Estimates for ideal, clean interfaces

ML-predicted r2SCAN+rVV10 predicts that a tetragonal TiAl(101)/cubic LaPb3(110) stack has an ideal work of separation (W_sep) of 1.84 J/m^2. ML-predicted r2SCAN+rVV10 predicts that an orthorhombic ScSi(001)/SiO2(001) (P41212) stack (remark: this method failed a lab check: work of separation) has an ideal work of separation (W_sep) of 1.93 J/m^2. ML-predicted r2SCAN+rVV10 predicts that a tetragonal NiF2(110)/half-Heusler YNiSb(110) stack has an ideal work of separation (W_sep) of 1.55 J/m^2. ML-predicted r2SCAN+rVV10 gives P6/mmm TaB2(10-11) on R-3m RbHoSe2(10-14) (remark: this method failed a lab check: work of separation) an ideal work of separation (W_sep) of 0.85 J/m^2. ML-predicted r2SCAN+rVV10 gives a B2 ThTe(110)/rhombohedral BiFeO3(11-20) stack (remark: this method failed a lab check: work of separation) an ideal work of separation (W_sep) of 3.55 J/m^2. ML-predicted r2SCAN+rVV10 gives a cubic CdF2(110)/cubic Si(100) stack an ideal work of separation (W_sep) of 1.47 J/m^2. ML-predicted r2SCAN+rVV10 gives a cubic PrB6(111)/rhombohedral MoB2(10-14) stack an ideal work of separation (W_sep) of 2.31 J/m^2. ML-predicted r2SCAN+rVV10 gives a cubic Si(110)/cubic Mg2Sn(110) stack an ideal work of separation (W_sep) of 1.52 J/m^2. ML-predicted r2SCAN+rVV10 predicts that I4/m CsAgO(101) on P42/mmc PtS(110) has an ideal work of separation (W_sep) of 1.02 J/m^2. ML-predicted r2SCAN+rVV10 gives a body-centered cubic Li(110)/tetragonal Nb3Si(100) stack an ideal work of separation (W_sep) of 1.91 J/m^2. ML-predicted r2SCAN+rVV10 gives Be(0001) on In2O3(11−20) (corundum structure) (remark: this method failed a lab check: a work of adhesion's change between two substrates) a separation work of 2.17 J/m^2. ML-predicted r2SCAN+rVV10 gives a face-centered cubic Th(110)/post-perovskite CaPtO3(110) stack (remark: this method failed a lab check: work of separation) an ideal work of separation (W_sep) of 6.88 J/m^2.